Estimated by a model fitted to DFT

[estimated r2SCAN+rVV10] AlSb (100) (F-43m) grown on Ca2AsI (10-14) (R-3m): W_sep = 1.04 J/m²
[estimated r2SCAN+rVV10] RuB2 (001) (Pmmn) grown on AgAlTe2 (110) (I-42d) (remark: this method failed a lab check: work of separation): W_sep = 1.67 J/m²
[estimated r2SCAN+rVV10] Fe2B (001) (I4/mcm) grown on HfSe3 (10-1) (P21/m) (remark: this method failed a lab check: work of separation): W_sep = 2.19 J/m²
[estimated r2SCAN+rVV10] SrNbO3 (010) (Pnma) grown on W (110) (Im-3m): W_sep = 2.91 J/m²
[estimated r2SCAN+rVV10] SrRuO3 (100) (Pnma) grown on Ca3WO6 (010) (P21/c) (remark: this method failed a lab check: work of separation): W_sep = 3 J/m²
[estimated r2SCAN+rVV10] TiTc (110) (Pm-3m) grown on Ti3AlC2 (0001) (P63/mmc): W_sep = 4.64 J/m²
[estimated r2SCAN+rVV10] Sn (100) coating on antifluorite-structured Na2O (110) (remark: this method failed a lab check: a work of adhesion's change between two substrates): W_sep = 0.96 J/m²
[estimated r2SCAN+rVV10] TaN (100) (Fm-3m) grown on TaP (103) (I41md): W_sep = 2.39 J/m²
[estimated r2SCAN+rVV10] Mg2Si (110) (Fm-3m) grown on GeS (001) (Pnma): W_sep = 0.84 J/m²
[estimated r2SCAN+rVV10] Cmcm CaAg(010) on F-43m InP(110) (remark: this method failed a lab check: work of separation): W_sep = 1.47 J/m²
[estimated r2SCAN+rVV10] Ru (0001) (P63/mmc) grown on Hf3Te2 (001) (I4/mmm): W_sep = 1.53 J/m²
[estimated r2SCAN+rVV10] P21/m HfTe3(001) on Fm-3m RbCl(110) (remark: this method failed a lab check: work of separation): W_sep = 0.24 J/m²
[estimated r2SCAN+rVV10] BaNb2O6 (010) (C2221) grown on Cu3VS4 (110) (P-43m): W_sep = 0.66 J/m²
[estimated r2SCAN+rVV10] PdTe (10-10) (P63/mmc) grown on KInTe2 (110) (I4/mcm) (remark: this method failed a lab check: work of separation): W_sep = 0.62 J/m²
[estimated r2SCAN+rVV10] LaSb (100) (Fm-3m) grown on WC (10-10) (P-6m2): W_sep = 1.79 J/m²
[estimated r2SCAN+rVV10] DyH2 (111) (Fm-3m) grown on PtS2 (0001) (P-3m1) (remark: this method failed a lab check: work of separation): W_sep = 1.95 J/m²